Pd(111) on NaCl(001) (rock salt structure) | ML-r2SCAN+rVV10 (remark: this method failed a lab check) | work of separation: 0.59 J/m²
HgₓMg₁₋ₓS (x = 0.5625)/AlₓGa₁₋ₓAs (x = 0.625) heterojunction, strained to GaAs (001) | ML-HSE06 + spin-orbit coupling (remark: this method failed a lab check) | electron barrier from the first layer into the second: 1.16 eV
Tl₂CdGeSe₄ (#121), cadmium-on-thallium antisite (Cd(Tl)), growth conditions most conducive to defect formation | ML-r2SCAN with HSE06 band edges (remark: further charges may be stable) | formation energy with Fermi level in mid gap: 0.67 eV
Mn₃BeTe₄ (#215), tellurium self-interstitial (Teᵢ) | ML-r2SCAN+rVV10 with HSE06 band edges (remark: further charges may be stable) | transition level above valence band (+1/0): 0.40 eV
β-AlₓIn₁₋ₓGaO₃ (x = 0.5)/β-(AlₓGa₁₋ₓ)₂O₃ (x = 0.75) heterojunction, strained to β-Al₁.₂₅Ga₀.₇₅O₃ (010) | an ML model of a dielectric-dependent hybrid + spin-orbit coupling (remark: this method failed a lab check) | hole barrier from the first layer into the second: 0.47 eV
Rb2TaTe3 (P-1) | ML-r2SCAN+rVV10 | shear modulus: 5.6 GPa
Mn₄PtIn₁₂ (#229) | ML-r2SCAN meta-GGA | shear modulus: 32.6 GPa
Sr₃Al₃Ge₂SbO₁₄ (#150), silicon substitutional on antimony (Si(Sb)) | ML-r2SCAN with HSE06 band edges (remark: further charges may be stable) | transition level above valence band (0/-1): 2.21 eV
Ba₃PN (#221) | ML-r2SCAN and r2SCAN+rVV10 | static dielectric constant: 94
Li7Mg7AlP8 (P42/nmc), (103) surface | ML-r2SCAN meta-GGA | adsorption energy of H by r2SCAN: 0.33 eV
ZrTi₂GeN (#63) | ML-r2SCAN meta-GGA | plasma energy in r2SCAN: 3.33 eV
K₂Li₂CeS₄ (#6), sulfur diffusing interstitially, path: the easiest | ML-r2SCAN+rVV10 on a learned potential's paths | migration barrier: 0.65 eV
hexagonal PdTe(101̄0) contact to orthorhombic GeAsSe(001) | ML-r2SCAN+rVV10 with HSE06 band edges (remark: this method failed a lab check) | electron barrier: 1.08 eV
Gd₈Sc₈W₇TeO₄₈ (#1) | ML-r2SCAN meta-GGA | shear modulus: 77 GPa
Pd(001) on GaN(11−20) (wurtzite structure) | ML-r2SCAN+rVV10 with HSE06 band edges | electron barrier: 1.63 eV
ZnBe2Te3 (C2), Sn on Be's site | ML-DD-RSH-CAM (remark: further charges may be stable) | transition level above valence band (0/-1): 2.28 eV
Mg₃Ag₄Zn₂ (#47), (1 1 1)-oriented surface | ML-r2SCAN+rVV10 | surface energy: 1.17 J/m2
Na2PdBr4 (P4/ncc), (112) surface, from the bulk band edges | ML-r2SCAN meta-GGA | ionization potential: 6.18 eV
ω-hafnium, dilute Ag impurity | ML-r2SCAN meta-GGA | heat of solution from its element: 0.46 eV
SrTiHf₂O₇ (#5) | ML-r2SCAN meta-GGA | static dielectric constant: 23.6
Y₂AuZn₅ (#63), (1 1 1)-oriented surface | ML-r2SCAN meta-GGA | work function: 3.65 eV
crystalline W₃TaN₄/HfSiO₄ | ML-r2SCAN meta-GGA (remark: a learned potential made the glass; this method failed a lab check) | effective work function: 5.13 eV
double-layer WCu₂Se₄ | ML-r2SCAN+rVV10 (remark: this method failed a lab check) | work of separation: 0.311 J/m²
CaScTiZnRu₄ (#129) | ML-r2SCAN meta-GGA | bulk modulus: 135 GPa
P63/mmc K3Bi(10-10) on Fm-3m RbCl(100), fit 2 | ML-r2SCAN+rVV10 (remark: this method failed a lab check) | work of separation: 0.20 J/m²
Y₆Ti₆Nb₃Fe₅ (#164) | ML-r2SCAN meta-GGA | bulk modulus: 80 GPa
CuOsO₅ (#139) | ML-r2SCAN+rVV10 | formation energy: -0.73 eV/atom
non-crystalline 62.6TeO₂-25.7HfO₂-11.7La₂O₃ (mol%) | ML-r2SCAN with HSE06's shift (remark: a learned potential made the glass; this method failed a lab check) | estimated Tauc gap: 3.82 eV
MgCaCl₄ (#166), (011̄2)-oriented surface, from the bulk band edges | ML-r2SCAN meta-GGA | ionization potential: 8.11 eV
PtIn2 on c-BN(001) | ML-r2SCAN meta-GGA | interface energy: 5.07 J/m²
TiGe₂/ZnSe(110) | ML-r2SCAN meta-GGA | interface energy: 0.82 J/m²
β-Al0.75In0.25GaO3/β-Al0.5Ga1.5O3 on β-Al1.5Ga0.5O3(−201) | an ML model of a dielectric-dependent hybrid + spin-orbit coupling (remark: this method failed a lab check) | hole barrier from the first layer into the second: 0.15 eV